These calculated values have been blurred a little, so none is exact

| formula | symmetry | case | theory | remark | result |
|---|---|---|---|---|---|
| monoclinic HfO2 | P21/c | Lu atom occupying a Hf site paired with a Cu interstitial | approximate HSE06 | - | binding energy for E_F pinned at the host's own trapped hole's level 0.26 eV |
| tetragonal SrTiO3 | - | nearest-neighbor pair of a vacancy on the Sr site and an Al_Ti substitution | approximate HSE06 | sensitive to the host's soft mode; the perfect host can distort, which the reference lacks; the host may rearrange around Al_Ti–v_Sr(0); the host may rearrange around v_Sr(0) | binding energy (positive if they attract) (between neutral defects) 0.26 eV |
| crystalline InGaZnO4, with Ga and Zn ordered in rows | - | Zn in place of one Ga atom next to a V_In vacancy | approximate HSE06 | Zn_Ga–v_In(0) can rearrange into a lower defect; the host may rearrange around Zn_Ga–v_In(0); Zn_Ga–v_In can rearrange into a lower defect; the host may rearrange around v_In(0) | E_B (neutral) 0.44 eV |
| rhombohedral LaAlO3 | - | complex of the Si_Al substitutional defect and a single La vacancy at nearest-neighbour separation | approximate HSE06 | the host may rearrange around Si_Al–v_La(+2); a lower state of Si_Al–v_La(+2) may be missing | binding energy of the complex formed via Si_Al(+1) + v_La(+1) → Si_Al–v_La(+2) 0.02 eV |
| alpha-quartz SiO2 | P3221 | Ge on Si's site next to Mg on Si's site | approximate HSE06 | the host may rearrange around Ge_Si–Mg_Si(+1); the host may rearrange around Mg_Si(+1); a lower state of Mg_Si(+1) may be missing | reaction energy gain for Ge_Si(0) + Mg_Si(+1) → Ge_Si–Mg_Si(+1) -0.02 eV |
| h-BN | - | C-on-N substitution as a nearest neighbour of the N monovacancy | approximate HSE06 | C_N–v_N(0) has rearranged away from the named sites | charge-neutral pair binding energy 2.84 eV |
| HfZrO4 | Pc | N on the O sublattice and a single O vacancy side by side, an ordered alloy | approximate HSE06 | a level of N_O–v_O may be missing | binding energy (positive if they attract) (N_O(-1) + v_O(-1) → N_O–v_O(-2)) 0.06 eV |
| wurtzite AlN | - | C on N's site next to a vacancy of Al | approximate HSE06 | C_N–v_Al(+3) can rearrange into a lower defect; C_N–v_Al(+3) may not be converged; C_N–v_Al can rearrange into a lower defect; v_Al can rearrange into a lower defect | binding energy (attraction positive) for C_N(+1) + v_Al(+1) + h⁺ → C_N–v_Al(+3) 6.5 eV |
| 4H-SiC | - | nearest-neighbour configuration of one H atom in an interstitial position and O on the C sublattice | approximate HSE06 | - | binding energy for all-neutral constituents 2.04 eV |
| bixbyite Y2O3 | - | Ge_Y-H_i pair | approximate HSE06 | - | fixed-charge binding energy (q = +2) 0.4 eV |
| fluorite CaF2 | - | complex of interstitial F and the V_Ca defect at nearest-neighbour separation | approximate HSE06 | the host may rearrange around v_Ca(0) | neutral binding energy 0.89 eV |
| β-Ga2O3 | - | nearest-neighbour pair of a single Ti atom replacing Ga and C occupying one O site | approximate HSE06 | - | binding energy of the pair in charge state -1 0.15 eV |
| MgO | Fm-3m | nearest-neighbour configuration of a vacant O site and Ti on the Mg sublattice | approximate HSE06 | - | binding energy (positive if they attract) (between neutral defects) 0.31 eV |
| α-Al2O3 | R-3c | single Al vacancy next to the Ge_Al substitutional defect | approximate HSE06 | Ge_Al–v_Al can rearrange into a lower defect; v_Al can rearrange into a lower defect | charge-conserving binding energy for Ge_Al(+1) + v_Al(-1) → Ge_Al–v_Al(0) 1.3 eV |
| germanium | - | As_Ge-Sn_Ge complex | approximate HSE06 | - | fixed-charge binding energy (q = +1) 0.22 eV |
| zinc-blende GaP | - | O on P's site next to a vacancy of P | approximate HSE06 | the host may rearrange around O_P–v_P(+2); O_P–v_P can rearrange into a lower defect; v_P can rearrange into a lower defect | binding energy (attraction positive) for O_P(+1) + v_P(+1) → O_P–v_P(+2) 0.56 eV |
| anatase TiO2 | - | 1NN complex of the O monovacancy with an extra H atom between lattice sites | approximate HSE06 | - | complex binding energy for total charge +3 -0.36 eV |
| wurtzite ZnO | P63mc | complex of substitutional S on the O sublattice and a vacancy on the Zn site | approximate HSE06 | S_O–v_Zn(+4) can rearrange into a lower defect; S_O–v_Zn(+4) may not be converged; S_O–v_Zn can rearrange into a lower defect; the host may rearrange around S_O(+2) | binding energy (positive if they attract) (S_O(+2) + v_Zn(+1) + h⁺ → S_O–v_Zn(+4)) 6.02 eV |
| SiGe, ordered as zinc blende (the real alloy is random) | - | complex of As at a Si site and interstitial O | approximate HSE06 | As_Si–O_i(+1) can rearrange into a lower defect | binding energy (positive if they attract) (As_Si(+1) + O_i(0) → As_Si–O_i(+1)) 0.32 eV |
| hexagonal La2O3 | - | Sr at a site normally held by La next to F at a site normally held by O | approximate HSE06 | a level of F_O(0) may be missing | binding energy with pair and constituents neutral 5.21 eV |
| monoclinic ZrO2 | - | Al on Zr's site next to Cl on O's site | approximate HSE06 | - | binding energy (positive if they attract) (Al_Zr(-1) + Cl_O(0) → Al_Zr–Cl_O(-1)) 1.13 eV |
| diamond cubic Si | Fd-3m | Au on Si's site next to interstitial F | approximate HSE06 | - | reaction energy gain for Au_Si(0) + F_i(-1) → Au_Si–F_i(-1) 0.27 eV |
| wurtzite GaN | - | nearest-neighbour pair of a vacancy left by a missing Ga atom and a vacancy on the N sublattice | approximate HSE06 | a lower state of v_Ga–v_N(+2) may be missing | binding energy (positive if they attract) (v_Ga(+1) + v_N(+1) → v_Ga–v_N(+2)) 2.24 eV |
| diamond (C) | - | Mg occupying one C site directly beside N at a site normally held by C | approximate HSE06 | - | binding energy of the complex formed via Mg_C(-2) + N_C(+1) → Mg_C–N_C(-1) 4.92 eV |
| wurtzite BeO | P63mc | Li substituting for Be paired with one F atom in place of a host O atom at nearest-neighbour distance | approximate HSE06 | - | equilibrium binding energy at mid-gap 1.26 eV |
| zinc-blende ZnS | - | single Na atom replacing Zn paired with Al at a site normally held by Zn at nearest-neighbour distance | approximate HSE06 | - | neutral-state association energy 3.71 eV |
| bulk 2H-MoS2 | - | substitutional selenium on the sulfur sublattice beside chlorine replacing a sulfur atom | approximate HSE06 | - | defect-pair binding energy for Cl_S(+1) + Se_S(0) → Cl_S–Se_S(+1) 0.24 eV |
| zinc-blende CdTe | - | nearest-neighbor pair of Ga at a Cd site and a Cl atom occupying a Te site | approximate HSE06 | - | binding energy evaluated at mid-gap -0.8 eV |
| bixbyite In2O3 | - | single W atom replacing In directly beside substitutional C on the O site | approximate HSE06 | C_O–W_In(+6) has rearranged away from the named sites; the host may rearrange around C_O–W_In(+6); C_O–W_In(+6) may not be converged; the host may rearrange around C_O(+4); a level of C_O–W_In may be missing | energy lowering upon pairing, C_O(+4) + W_In(+3) + e⁻ → C_O–W_In(+6) -2.08 eV |